Estimates for ideal, clean interfaces

ML-predicted r2SCAN+rVV10 predicts that half-Heusler YNiSb (110) on PbFCl-type BaHBr (001) has a work of separation (WoS) of 0.44 J/m^2. ML-predicted r2SCAN+rVV10 predicts that F-43m CdTe(111)B on R-3m La2GeI2(0001) has a work of separation (WoS) of 0.24 J/m^2. ML-predicted r2SCAN+rVV10 gives hexagonal NbN (10-12) on orthorhombic Ni2Ge (101) a work of separation (WoS) of 3.89 J/m^2. ML-predicted r2SCAN+rVV10 gives fcc Rh (110) on cubic ZrIr3 (100) a work of separation (WoS) of 5.22 J/m^2. ML-predicted r2SCAN+rVV10 predicts that Cmcm ZrSi(001) on Fd-3m C(100) (remark: this method failed a lab check: work of separation) has a work of separation (WoS) of 5.27 J/m^2. ML-predicted r2SCAN+rVV10 gives cubic BAs (110) on orthorhombic CaZrO3 (100) a work of separation (WoS) of 1.24 J/m^2. ML-predicted r2SCAN+rVV10 gives Ruddlesden-Popper Ba2ZrS4 (001) on cubic MgTe2 (100) a work of separation (WoS) of 0.61 J/m^2. ML-predicted r2SCAN+rVV10 gives I-42d CuGaSe2(110) on I-42d ZnSiAs2(110) a work of separation (WoS) of 1.42 J/m^2. ML-predicted r2SCAN+rVV10 gives C15 MgCu2 (100) on B2 HoMg (110) a work of separation (WoS) of 2.52 J/m^2. ML-predicted r2SCAN+rVV10 gives Mg(0001) on HfGeO4(001) (scheelite structure) (remark: this method failed a lab check: a work of adhesion's change between two substrates) an interfacial cleavage energy of 1.34 J/m^2. ML-predicted r2SCAN+rVV10 gives B2 HoRh (100) on SiO2 (100) (I-42d) (remark: this method failed a lab check: work of separation) a work of separation (WoS) of 2.91 J/m^2. ML-predicted r2SCAN+rVV10 gives AlB2-type YSi2 (11-20) on orthorhombic HfSi (210) a work of separation (WoS) of 1.78 J/m^2. ML-predicted r2SCAN+rVV10 predicts that P6/mmm NbB2(0001) on Pnma BaCO3(100) (remark: this method failed a lab check: work of separation) has a work of separation (WoS) of 1.34 J/m^2. ML-predicted r2SCAN+rVV10 gives cubic YSe (100) on cubic CsPbBr3 (100) (remark: this method failed a lab check: work of separation) a work of separation (WoS) of 0.82 J/m^2. ML-predicted r2SCAN+rVV10 gives β-Mo2N (101) on hexagonal Ru (10-10) a work of separation (WoS) of 5.56 J/m^2. ML-predicted r2SCAN+rVV10 predicts that tetragonal Ta2Ni (101) on fcc Pb (100) has a work of separation (WoS) of 2.56 J/m^2. ML-predicted r2SCAN+rVV10 predicts that orthorhombic PtGe2 (101) on orthorhombic Ca3GeO (121) (remark: this method failed a lab check: work of separation) has a work of separation (WoS) of 1.55 J/m^2. ML-predicted r2SCAN+rVV10 gives tetragonal Si3Ge (110) [diamond structure (100)] on tetragonal Ga2AsP (001) [zincblende (100)] a work of separation (WoS) of 2.47 J/m^2. ML-predicted r2SCAN+rVV10 predicts that cubic Pd3Sn (110) on rhombohedral CuAlO2 (01-12) (remark: this method failed a lab check: work of separation) has a work of separation (WoS) of 1.33 J/m^2. ML-predicted r2SCAN+rVV10 gives orthorhombic PtO2 (010) on cubic GaAs (110) a work of separation (WoS) of 2.14 J/m^2. ML-predicted r2SCAN+rVV10 gives rhombohedral B13C2 (01-12) on rock-salt NiO (100) (remark: this method failed a lab check: work of separation) a work of separation (WoS) of 1.29 J/m^2. ML-predicted r2SCAN+rVV10 predicts that cubic PtSn2 (111) on cubic ScB12 (111) has a work of separation (WoS) of 1.8 J/m^2. ML-predicted r2SCAN+rVV10 predicts that P-3m1 La2O3(0001) on P63mc InN(0001)A has a work of separation (WoS) of 2.03 J/m^2. ML-predicted r2SCAN+rVV10 gives Pb(111) on ZrC(110) (rock salt structure) (remark: this method has passed no lab check, and failed one on pairs that react) an interfacial cleavage energy of 2.18 J/m^2.